Surrogate-model predictions

We ran estimated DFT (r2SCAN) on Co_i diffusion in InGaZnO4 (P2/m) (ordered crystalline, q=0) and found that its migration barrier is 0.46 eV.

When diffusion of Au-site Ba via Au vacancies in Au (Fm-3m) (fcc) is calculated with ML-DFT (r2SCAN), the migration barrier is 1.74 eV.

We ran ML-DFT (r2SCAN) on Co_i diffusion in SiC (P63mc) (4H, q=0) and found that its migration barrier is 1.45 eV.

When an Al–Sc defect pair (Al_In–Sc_In) in bixbyite In2O3 (Ia-3) is calculated with ML-predicted hybrid DFT (HSE06) (remark: shallow levels aren't counted), the transition level above valence band (+1/0) is 0.58 eV.

When a B–K defect pair (B_Ge–K_i) in diamond-cubic Ge (Fd-3m) is calculated with surrogate hybrid DFT (HSE06), the binding energy (positive if they attract) (Fermi level at the valence band's top) is 0.29 eV.

When a W–Cu defect pair (W_Hf–Cu_i) in ferroelectric orthorhombic HfO2 is calculated with ML-predicted hybrid DFT (HSE06), the binding energy (positive if they attract) (W_Hf(-2) + Cu_i(-1) → W_Hf–Cu_i(-3)) is 1.24 eV.

We ran ML-hybrid DFT (HSE06) on a Te–W defect pair (Te_O–W_Sc) in cubic Sc2O3 (Ia-3) (remark: shallow levels aren't counted) and found that its transition level above valence band (+1/0) is 4.46 eV.

We ran surrogate hybrid DFT (HSE06) on a Re–vacancy defect pair (Re_Zr–V_O) in baddeleyite (ZrO2) and found that its binding energy (positive if they attract) (Re_Zr(+3) + v_O(+2) → Re_Zr–v_O(+5)) is -1 eV.